Machine-learning estimates, not calculations

Formula, Functional, Remark, Work of separation [J m-2]
C2/m As2Te3(100) on Amm2 BaTiO3(100), ML-estimated r²SCAN+rVV10, -, 0.3
film of cubic MgPd(110) on orthorhombic PdSi(101), ML-estimated r²SCAN+rVV10, -, 2.41
film of cubic SrF2(110) on cubic Rb2Se(110), ML-estimated r²SCAN+rVV10, -, 0.61
P-3m1 TiTe2(0001) on P-3m1 Pd3P2S8(0001), ML-estimated r²SCAN+rVV10, this method failed a lab check: work of separation, 0.13
film of cubic LaS(100) on orthorhombic InOF(101), ML-estimated r²SCAN+rVV10, this method failed a lab check: work of separation, 2.42
R-3 MgPSe3(0001) on R-3m Ba3P2O8(0001), ML-estimated r²SCAN+rVV10, -, 0.26
film of cubic Mo(110) on rhombohedral Ag3AsS3(11-20), ML-estimated r²SCAN+rVV10, this method failed a lab check: work of separation, 2.54
film of trigonal Sc2C(0001) on cubic Co2FeAl(110), ML-estimated r²SCAN+rVV10, -, 3.68
film of cubic InTe(111) on cubic Ca(111), ML-estimated r²SCAN+rVV10, -, 2
film of orthorhombic ZrGe(110) on orthorhombic YScO3(100), ML-estimated r²SCAN+rVV10, this method failed a lab check: work of separation, 1.87
film of tetragonal In(110) on tetragonal MgGeAs2(110), ML-estimated r²SCAN+rVV10, this method failed a lab check: work of separation, 0.99
Re(0001)/Ti-terminated Ti2SnC(0001) interface, ML-estimated r²SCAN+rVV10, "this method has passed no lab check, and failed one on pairs that react", 5.24
film of hexagonal InGaO3(11-20) on cubic SrS(100), ML-estimated r²SCAN+rVV10, -, 1.72
film of tetragonal InPS4(100) on rhombohedral KNdTe2(10-11), ML-estimated r²SCAN+rVV10, -, 0.45
CuAu(101)/B-terminated TiB2(0001) interface, ML-estimated r²SCAN+rVV10, "this method has passed no lab check, and failed one on pairs that react", 3.31
film of orthorhombic BiF3(010) on tetragonal MgF2(110), ML-estimated r²SCAN+rVV10, -, 0.86
film of cubic Fe(100) on cubic TbNiSb(100), ML-estimated r²SCAN+rVV10, this method failed a lab check: work of separation, 2.79
film of hexagonal TaGe2(0001) on TiSi2(001) [Fddd], ML-estimated r²SCAN+rVV10, -, 4.39
Ce(001) on B-ended MgB2(0001) (aluminium diboride structure), ML-estimated r²SCAN+rVV10, "this method has passed no lab check, and failed one on pairs that react", 5.12
film of tetragonal Mo2B(001) on cubic ScS(100), ML-estimated r²SCAN+rVV10, -, 2.31
film of cubic Li3Sb(111) on cubic K2Pt(111), ML-estimated r²SCAN+rVV10, -, 0.57
Cmcm ScGe(111) on Fd-3m LaRh2(100), ML-estimated r²SCAN+rVV10, -, 2.92
film of cubic Co(110) on rhombohedral NaLuS2(0001), ML-estimated r²SCAN+rVV10, this method failed a lab check: work of separation, 0.4
film of orthorhombic NbB(010) on tetragonal ZnAl2Te4(100), ML-estimated r²SCAN+rVV10, this method failed a lab check: work of separation, 1.68
film of tetragonal In(101) on cubic YNi2(110), ML-estimated r²SCAN+rVV10, -, 2.65
CoAl(110)/MoSi2(101) interface, ML-estimated r²SCAN+rVV10, "this method has passed no lab check, and failed one on pairs that react", 4.18
film of tetragonal CuAu(110) on tetragonal Nb3B2(100), ML-estimated r²SCAN+rVV10, -, 3.5
Pnnm InS(100) on P-4m2 InGaAs2(100) [zincblende (110)], ML-estimated r²SCAN+rVV10, -, 0.76
film of cubic Xe(111) on hexagonal K3P(10-10), ML-estimated r²SCAN+rVV10, -, 0.16
film of tetragonal TaO2(110) on cubic Cr(100), ML-estimated r²SCAN+rVV10, -, 2.27
film of cubic LaRu2(100) on cubic ScPt3(100), ML-estimated r²SCAN+rVV10, -, 3.95
film of cubic LiF(100) on cubic RuTe2(110), ML-estimated r²SCAN+rVV10, -, 0.2